Please note that all values here are machine-learned estimates of the indicated method's results, not actual calculations or measurements. Some random noise has been added.

As for the Ir(111)/Ti-ended Ti5Si3(10-11) (Mn5Si3 structure) interface with an amount of P equivalent to 0.58 ML (remark: this method has passed no lab check, and failed one on pairs that react), the relaxed separation work with ML-estimated r2SCAN+rVV10 comes out at 3.3 J/m².
The entry for Rh(111) bonded to MnP-type PtSi(011) with 1.3e15 N atoms per square centimetre in between (remark: this method has passed no lab check, and failed one on pairs that react) records the ML-estimated r2SCAN+rVV10 relaxed separation energy per unit area as 1.4 J/m².
In ML-estimated r2SCAN+rVV10, the interfacial work of separation (both surfaces relaxed, impurity retained by the one that binds it more strongly) associated with the CuAu(101)/Ti-ended aluminium diboride-type TiB2(0001) junction incorporating 4.2 atoms/nm² of Mg (remark: this method has passed no lab check, and failed one on pairs that react) is 3.7 J/m2.
For Mo(110) in contact with ZrO2(210) (polar orthorhombic hafnia structure) across an interface containing 7.8e14 H atoms per square centimetre (remark: this method failed a lab check: a work of adhesion's change between two substrates), the ML-estimated r2SCAN+rVV10 separation energy per unit area (after relaxation, impurity kept on the side that minimizes the energy) is 1.2 J/m².
